Formula	Symmetry	Theory	Density [g/cm³]
In3Te2S	C2/m	ML-optB86b-vdW	5.69
monoclinic Bi3Pd3Ti2	Cc, monoclinic	ML-r2SCAN+rVV10	10.2
rhombohedral SnSr	R-3m, rhombohedral	ML-optB86b-vdW	4.87
monoclinic As4Ba2CeTh	P2/m, monoclinic	ML-r2SCAN+rVV10	6.32